Estimated by a model fitted to DFT

ML-r2SCAN+rVV10 gives Pm-3m FeRh(100) on C2/m As2Te3(100) (remark: this method failed a lab check: work of separation) a work of interfacial separation of 2.6 J m⁻².

ML-r2SCAN+rVV10 predicts that Cu3Au(110)/MgSe2(110) (remark: this method failed a lab check: work of separation) has a work of interfacial separation of 1.7 J m⁻².

ML-r2SCAN+rVV10 gives Ni2Ge(100)/NaYS2(0001) (remark: this method failed a lab check: work of separation) a work of interfacial separation of 1 J m⁻².

ML-r2SCAN+rVV10 predicts that P21/c MoO2(10-1) on Pm-3m HoRh(110) has a work of interfacial separation of 2.8 J m⁻².

ML-r2SCAN+rVV10 gives P4/nmm InBi(001) on P42/ncm AuI(001) (remark: this method failed a lab check: work of separation) a work of interfacial separation of 0.2 J m⁻².

ML-r2SCAN+rVV10 gives Pd(111)/Ca2Ta2O7(100) (remark: this method failed a lab check: work of separation) a work of interfacial separation of 1 J m⁻².

ML-r2SCAN+rVV10 gives Ta2C(10-10)/rhombohedral Al2O3(01-12) (remark: this method failed a lab check: work of separation) a work of interfacial separation of 2.3 J m⁻².

ML-r2SCAN+rVV10 gives P4/mbm Mo3B2(201) on I4/mmm Pr2O2Te(103) (remark: this method failed a lab check: work of separation) a work of interfacial separation of 1.7 J m⁻².

ML-r2SCAN+rVV10 gives NbSe2(0001)/PrMg2(111) a work of interfacial separation of 2.2 J m⁻².

ML-r2SCAN+rVV10 gives B6As(10-11)/BaCu2Se2(001) a work of interfacial separation of 2 J m⁻².

ML-r2SCAN+rVV10 gives BaNbO3(110)/AgLaOS(102) (remark: this method failed a lab check: work of separation) a work of interfacial separation of 1.4 J m⁻².

ML-r2SCAN+rVV10 predicts that YN(100)/Sr2Si(100) has a work of interfacial separation of 0.6 J m⁻².

ML-r2SCAN+rVV10 predicts that Ni3Sn4(100)/Y4C5(010) has a work of interfacial separation of 2.7 J m⁻².

ML-r2SCAN+rVV10 predicts that CaWO4(101)/Pb3O4(110) has a work of interfacial separation of 0.8 J m⁻².

ML-r2SCAN+rVV10 gives SnSe(010) (Cmcm)/MgO(100) a work of interfacial separation of 0.5 J m⁻².

ML-r2SCAN+rVV10 predicts that NbSe2(0001)/Ge(111) (remark: this method failed a lab check: work of separation) has a work of interfacial separation of 1 J m⁻².

ML-r2SCAN+rVV10 gives Mo3Ge(100)/Si2CN4(100) (remark: this method failed a lab check: work of separation) a work of interfacial separation of 2 J m⁻².

ML-r2SCAN+rVV10 predicts that Sc(0001) on CaF2(111) (fluorite structure) (remark: this method failed a lab check: a work of adhesion's change between two substrates) has a work of separation (WoS) of 0.8 J m⁻².

ML-r2SCAN+rVV10 predicts that TiAlN2(001) [rock salt (100)]/Gd3BiO3(20-1) (remark: this method failed a lab check: work of separation) has a work of interfacial separation of 1.7 J m⁻².

ML-r2SCAN+rVV10 predicts that V(110)/LiNbO2(0001) (remark: this method failed a lab check: work of separation) has a work of interfacial separation of 0.9 J m⁻².

ML-r2SCAN+rVV10 gives Cu2ZnGeS4(110)/LiC(011) a work of interfacial separation of 0.9 J m⁻².

ML-r2SCAN+rVV10 gives SiO2(100) (P4_12_12)/RbBr(110) a work of interfacial separation of 1.6 J m⁻².

ML-r2SCAN+rVV10 predicts that K2PtCl6(100)/SrSe(100) has a work of interfacial separation of 0.2 J m⁻².

ML-r2SCAN+rVV10 predicts that CoSn2(110)/MgMoN2(10-10) (remark: this method failed a lab check: work of separation) has a work of interfacial separation of 1.5 J m⁻².